Estimated by a model fitted to DFT

When a trigonal PtSe2(0001)/cubic LaPb3(100) junction is calculated with estimated r2SCAN+rVV10, the work of separation per unit area is 1.07 J/m2.